SrGe3Te4 (R3)
functional: ML-r2SCANh
cell volume per atom: 32 Å³/atom

Ga₂IrAuLa (P4/nmm)
functional: ML-r²SCAN
cell volume per atom: 20 Å³/atom